A fitted model's guesses for materials that may not exist (not calculations):

| Crystal | Space group | Functional | Resistivity ρ at 300 K [uOhm cm] |
|---|---|---|---|
| AgAu₂ | #139 | ML-PBEsol with spin–orbit coupling | 3.7 |
| Fe2VTe3 | P21/m | ML-PBEsol | 137 |
| Os₄Si | #87 | ML-PBEsol | 39 |
| Ti₂Fe₃Ge | #166 | ML-r2SCAN | 30 |
| Ti₃P₂N | #71 | ML-r2SCAN | 33 |
| RhPd₃Ga₃ | #160 | ML-r2SCAN | 18 |
| Ir4Ge | I4/m | ML-PBEsol | 46 |
| MnBeSi | #62 | ML-r2SCAN | 52 |
| Tb₂Ni₆ZnCa₈Si | #65 | ML-r2SCAN | 44 |
| Ti₂MnSi₂ | #127 | ML-PBEsol | 48 |
| Cu₃Mo₃AsP | #86 | ML-PBEsol | 55 |
| YAu₂Si₂ | #139 | ML-PBEsol | 17 |
| Sr₃Pd₇Ga₄ | #71 | ML-r2SCAN | 28 |
| LaCeNi₂Ge₂Br₄ | #10 | ML-r2SCAN | 99 |
| CaZr2Be2Ni4C4 | P21/m | ML-r2SCAN | 37 |
| CaTi₄N₅ | #87 | ML-r2SCAN | 42 |
| Sr₂Cd₆Sn₃ | #189 | ML-r2SCAN | 81 |
| HfAg | #129 | ML-PBEsol with spin–orbit coupling | 16 |
| TiCr₂GaC₂ | #1 | ML-r2SCAN | 70 |
| Ba₂Sr₃Al₁₂Ge₈ | #69 | ML-r2SCAN | 67 |
| MoNi | #51 | ML-PBEsol with spin–orbit coupling | 19 |
| DyLuZn₂As₂ | #156 | ML-r2SCAN | 32 |
| Ti₂SbTe₂ | #166 | ML-PBEsol | 71 |
| CsBa4Ge5 | Cmcm | ML-PBEsol | 141 |